Predictions of a model fitted to DFT for materials that may not exist:

Formula	Space group	Case	Method	Remark	Result
TlTaO$_3$	P$\bar{3}$1c	(2$\bar{1}$$\bar{1}$2) slab	ML-r2SCAN meta-GGA	-	surface energy 0.3 J/m²
MgB7	Imma	B vacancy, in the growth that favours it most	ML-r²SCAN with HSE06 band edges	further charges may be stable	formation energy with Fermi level in mid gap 3.6 eV
bilayer ScHCl	-	-	ML-r²SCAN+rVV10	this method failed a lab check	work of separation 0.23 J/m²
β-Al$_{1.25}$In$_{0.5}$Ga$_{0.25}$O$_3$/β-Al$_{0.5}$In$_{0.25}$Ga$_{1.25}$O$_3$ heterostructure (substrate: β-Al$_{0.5}$In$_{0.25}$Ga$_{1.25}$O$_3$(001))	-	-	an ML model of a dielectric-dependent hybrid + SOC	this method failed a lab check	hole barrier from the first layer into the second -0.2 eV
SrCa$_{15}$Co$_7$O$_{32}$	Fddd	-	ML-r²SCAN+U	-	shear modulus 64 GPa
silicon(111)–Sc$_5$Si$_3$ interface, with Cl segregation	-	-	ML-r²SCAN with HSE06 band edges	this method failed a lab check	electron barrier 0.2 eV
1L-arsenene on a niobium nitride (100) electrode	-	-	ML-r²SCAN+rVV10	-	unrelaxed work of separation 1.4 J/m²
Sc$_2$Ni$_5$MoAs$_3$	P1	-	ML-r2SCAN meta-GGA	-	formation energy -0.6 eV per atom
Co$_2$PtSb$_6$	P$\bar{3}$1m	-	ML-r2SCAN meta-GGA	-	shear modulus 65 GPa
K3In4Bi4	C2/m	-	ML-DFT (PBEsol)	-	phonon-limited resistivity at 300 K 154 μΩ cm
ZnSTe (Te fraction 0.4375)/MgS$_{0.8125}$Se$_{0.125}$Te$_{0.0625}$ heterostructure (substrate: Hg$_{0.5625}$Zn$_{0.4375}$Se(001))	-	-	ML-HSE06 + SOC	this method failed a lab check	hole barrier from the first layer into the second 1.2 eV
Y$_2$Au$_4$Zn	C2/m	(4 0 $\bar{1}$) slab	ML-r2SCAN meta-GGA	-	surface energy 1.1 J/m²
beryllium oxide	Fm$\bar{3}$m	(1 1 1) slab	an ML model of the study of adsorption in HSE06+D4 (starting from r²SCAN's structures)	-	adsorption energy of F by HSE06+D4 1.2 eV
crystalline Zr$_3$NbC$_4$ on top of a-Al$_2$O$_3$	-	-	ML-r2SCAN meta-GGA	a learned potential made the glass; this method failed a lab check	effective work function 4.1 eV
bilayer CrF$_3$	-	-	ML-r²SCAN+rVV10	this method failed a lab check	work of separation 0.33 J/m²
amorphous 62.4HfO$_2$·17.6Ta$_2$O$_5$·20SiO$_2$	-	-	ML-r²SCAN+rVV10	a learned potential made the glass	Young's modulus 110 GPa
ScRu$_3$C	Pm$\bar{3}$m	-	ML-r2SCAN meta-GGA	-	phonon-limited resistivity at 300 K 13 μΩ cm
Nd$_2$(PtN$_2$)NCl	Cmmm	(2 0 1) slab	ML-r²SCAN+rVV10	-	surface energy 1.0 J/m²
CaYNi$_4$	F$\bar{4}$3m	(1 0 0) slab	ML-r2SCAN meta-GGA	-	work function 3.3 eV
1L-MoTe$_2$ on a thallium(10$\bar{1}$0) electrode	-	-	ML-r²SCAN+rVV10	-	unrelaxed work of separation 0.4 J/m²
copper indium oxide	R$\bar{3}$m	interstitial H atom (H$_{\mathrm{i}}$), under the most favorable growth conditions for the defect	ML-r²SCAN with HSE06 band edges	further charges may be stable	formation energy with Fermi level in mid gap 1.5 eV
Ni in Au at 700 K	-	-	ML-r2SCAN meta-GGA	-	free energy of segregation to grain boundaries -0.2 eV
RbMgCrCl$_6$	P312	-	ML-r²SCAN+U+rVV10	-	electron effective mass 18 electron masses
1L-Bi$_2$Se$_3$ on a copper(100) electrode	-	-	ML-r²SCAN+rVV10	-	unrelaxed work of separation 1.5 J/m²